Surrogate-model predictions

At the ML-estimated r²SCAN+rVV10 level, P-1 In4Sn3O12(01-1) on P63/mmc GaS(0001) shows a work of separation W_sep of 0.42 J m⁻².